ScC3N5 (P2_1/c), sulfur on the nitrogen site, in the growth that favours it most; ML-r2SCAN with HSE06 band edges (remark: further charges may be stable); defect formation enthalpy with the Fermi energy at midgap 1.99 eV
Sc2GeAs (Cmcm), (170) surface; ML-RPBE; ΔE_N (RPBE) -0.14 eV